Learned estimates of DFT results (not calculations):

When NiIrZn (C2/m) is calculated with ML-DFT-r2SCAN, the estimated band gap is 0.00 eV. When KBa₃C₈ (R3m) is calculated with ML-DFT-r2SCAN, the estimated band gap is 0.00 eV. When Fe3N3H2 (Cmcm) is calculated with ML-DFT-r2SCAN, the estimated band gap is 0.00 eV. When Th3Ga2S2 (Immm) is calculated with ML-DFT-r2SCAN, the estimated band gap is 0.00 eV. When NiMnSnSe3 (P21/m) is calculated with ML-r2SCAN+rVV10, the estimated band gap is 0.00 eV. When Tl2NiPtO6 (P-3m1) is calculated with ML-r2SCAN+U, the estimated band gap is 0.22 eV. We ran ML-r2SCAN+U+rVV10 on CsNaCo₂Cl₆ (C2/c) and found that its estimated band gap is 3.44 eV. When Ce₆EuOsBr₁₂ (P1̄) is calculated with ML-r2SCAN+rVV10, the estimated band gap is 0.14 eV. We ran ML-r2SCAN+rVV10 on TiMn3RuSn4 (C2/m) and found that its estimated band gap is 0.00 eV. When MgCdTe2 (R-3m) is calculated with ML-r2SCAN+rVV10, the estimated band gap is 0.10 eV. We ran ML-DFT-r2SCAN on BaGaF₅ (P2₁2₁2₁) and found that its estimated band gap is 7.13 eV. When Sr3SiMo2O9 (P4/mmm) is calculated with ML-DFT-r2SCAN, the estimated band gap is 0.00 eV. We ran ML-r2SCAN+rVV10 on K₂SnP₂ (Ibam) and found that its estimated band gap is 1.64 eV. When Cd₄ZnTe₅ (P6₃mc) is calculated with ML-DFT-r2SCAN, the estimated band gap is 1.26 eV. When ScFe2Ge4MoRu2 (R3m) is calculated with ML-DFT-r2SCAN, the estimated band gap is 0.00 eV. When NiIn2S4 (P4122) is calculated with ML-r2SCANh, the estimated band gap is 1.98 eV.